Within ML-DFT-HSE06, a N_O center in Zn2ZrO4 (space group I-42d, no. 122) (remark: further charges may be stable) is found to have a transition level above valence band (+1/0) of 1.04 eV.